# Neural-network predictions for known or invented materials (not first-principles results)

interface between Sc₃CoC₄ and diamond(001)
functional: ML-r2SCAN with HSE06 band edges
remark: this method failed a lab check
n-SBH: 4.02 eV

Hg₂NbCl₅ [I4mm]
functional: ML-r2SCAN+rVV10
ΔH_f: -1.14 eV per atom